Compound  Symmetry  Functional  Result
DyAlB4  Pbam  ML-r2SCAN meta-GGA  bare plasma frequency ω_pl 4.07 eV
Cu₃Si  P6₃/mmc  ML-r2SCAN meta-GGA  bare plasma frequency ω_pl 7.19 eV
Fe₃CuP₈  P2/m  ML-r2SCAN meta-GGA  bare plasma frequency ω_pl 2.20 eV
Sc49TaIr14  P42/mnm  ML-r2SCAN meta-GGA  bare plasma frequency ω_pl 1.21 eV
Dy₃Mn₄Sn₄  Immm  ML-r2SCAN meta-GGA  bare plasma frequency ω_pl 1.77 eV
CaAg3Cu2  P4/mmm  ML-r2SCAN meta-GGA  bare plasma frequency ω_pl 6.47 eV
CaLa₂Pd  Cmcm  ML-r2SCAN meta-GGA  bare plasma frequency ω_pl 2.40 eV
Cr₃Si  Pnma  ML-r2SCAN meta-GGA  plasma energy ħω_p (r2SCAN) 1.94 eV